Surrogate-model predictions

compound & space group & case & method & result \\
\hline
3C-SiC & - & fluorine–germanium complex (F$_{i}$–Ge$_{Si}$) & ML-estimated HSE06 hybrid DFT & E$_b$ (> 0 is attractive) for (Ge$_{Si}$-F$_{i}$)$^{-}$ from Ge$_{Si}^{0}$ + F$_{i}^{-}$ -0.02 eV \\
monoclinic HfO$_2$ & P2$_1$/c & hafnium–indium complex (Hf$_{i}$–In$_{Hf}$) & estimated HSE06 hybrid DFT & E$_b$ (> 0 is attractive) for (In$_{Hf}$-Hf$_{i}$)$^{-}$ from In$_{Hf}^{-}$ + Hf$_{i}^{0}$ 0.85 eV \\